Values estimated by a neural network for known or invented materials (not first-principles results).

When monoclinic AuCrTe4 [Pc, #7] is calculated with ML-r²SCAN, the predicted energy band gap is 0.00 eV.